All values below are estimates from a machine-learned model of what the named method would give, not calculations or measurements. Some random noise has been added.

For the trapping energy (energy released when the neutral cluster binds one more neutral interstitial) for an extra H atom between lattice sites trapped by a vacancy whose nearest neighbours include three In in Ge, the ML-HSE06 value is 1.44 eV.
Turning to a complex of Al on the Si sublattice and substitutional Ru on the Si site at nearest-neighbour separation in Si (Fd-3m), the ML-HSE06 pairing energy (isolated neutral defects minus neutral pair, positive if bound) amounts to about 0.1 eV.
[ML-HSE06] The stepwise interstitial binding energy for the complex formed when a single Na interstitial joins the dopant-decorated vacancy Si2V in Ge (Fd-3m) (remark: all defects neutral) is 1.5 eV.
Modelling the Sc_Ge substitutional defect as a nearest neighbour of one Al atom in an interstitial position in SiGe (F-43m) with ML-HSE06, one finds that the binding energy (cost of moving the two defects far apart, all species neutral) is 3.5 eV.
ML-HSE06 predicts the binding energy (cost of moving the two defects far apart, all species neutral) for one Ni atom in place of a host Ge atom immediately neighbouring substitutional Y on the Ge site in SiGe (F-43m) to be 1.6 eV.
